formula, space group, case, method, remark, result
Li2GaAlGe2, P-4m2, "interstitial Li, in the growth that favours it most", ML-r2SCAN with HSE06 band edges, further charges may be stable, formation energy with the Fermi level at midgap 0.87 eV
Ti3GeO8, C222, "H on O's site, in the growth that favours it most", ML-r2SCAN with HSE06 band edges, further charges may be stable, formation energy with the Fermi level at midgap -0.23 eV
scandium orthovanadate, "I41/a, tetragonal", Mg atom occupying a vanadium lattice site (Mg_V), "an ML model of the study of a defect (r2SCAN, against HSE06's band edges)", further charges may be stable, "E_form (mid-gap Fermi level, growth conditions favoring the defect) 4.00 eV"
B6WO12, "R-3, rhombohedral", "O interstitial (O_i), at the allowed chemical potentials that minimize its formation energy", ML-r2SCAN+rVV10 with HSE06 band edges, further charges may be stable, formation energy with the Fermi level at midgap 2.35 eV
CaSc2Se4, "R-3m, rhombohedral", "Sc vacancy defect (v_Sc), at the allowed chemical potentials that minimize its formation energy", ML-r2SCAN with HSE06 band edges, further charges may be stable, formation energy with the Fermi level at midgap 1.35 eV
InGa3As2Se2, R3, "Se vacancy, in the growth that favours it most", ML-r2SCAN with HSE06 band edges, further charges may be stable, formation energy with the Fermi level at midgap 1.49 eV
NbS4, "C2/c, monoclinic", "N interstitial defect (N_i), at the allowed chemical potentials that minimize its formation energy", ML-r2SCAN+rVV10 with HSE06 band edges, further charges may be stable, formation energy with the Fermi level at midgap 2.20 eV
TbSb3Te6, "P21/m, monoclinic", H interstitial defect (H_i), "an ML model of the study of a defect (r2SCAN+rVV10, against HSE06's band edges)", further charges may be stable, "E_form (mid-gap Fermi level, growth conditions favoring the defect) 1.50 eV"
monoclinic manganese metagermanate, -, "Mn on the Ge site (Mn_Ge), at the allowed chemical potentials that minimize its formation energy", ML-r2SCAN with HSE06 band edges, further charges may be stable, formation energy with the Fermi level at midgap 1.19 eV
Cs3Li10Al5Hg3Se17, C2/c, "Hg on Al's site, in the growth that favours it most", ML-r2SCAN+rVV10 with HSE06 band edges, further charges may be stable, formation energy with the Fermi level at midgap 0.43 eV
Na2VAs2, Ibam, "Cu on V's site, in the growth that favours it most", ML-r2SCAN+rVV10 with HSE06 band edges, further charges may be stable, formation energy with the Fermi level at midgap 1.18 eV
discandium trisulfide, "Fddd, orthorhombic", "O atom occupying a S lattice site (O_S), at the allowed chemical potentials that minimize its formation energy", ML-r2SCAN with HSE06 band edges, further charges may be stable, formation energy with the Fermi level at midgap 0.85 eV
CuScOS, "P21/c, monoclinic", Cl interstitial defect (Cl_i), "an ML model of the study of a defect (r2SCAN, against HSE06's band edges)", further charges may be stable, "E_form (mid-gap Fermi level, growth conditions favoring the defect) 3.07 eV"
TaPtSb, "F-43m, cubic", "Zr atom occupying a Sb lattice site (Zr_Sb), at the allowed chemical potentials that minimize its formation energy", ML-r2SCAN with HSE06 band edges, further charges may be stable, formation energy with the Fermi level at midgap 1.55 eV
GaAlSb2, "R3m, rhombohedral", Mg atom occupying a Ga lattice site (Mg_Ga), "an ML model of the study of a defect (r2SCAN, against HSE06's band edges)", further charges may be stable, "E_form (mid-gap Fermi level, growth conditions favoring the defect) 0.38 eV"
Bi2Te2Se, "R-3m, rhombohedral", "Se on the Te site (Se_Te), at the allowed chemical potentials that minimize its formation energy", ML-r2SCAN+rVV10 with HSE06 band edges, further charges may be stable, formation energy with the Fermi level at midgap 0.05 eV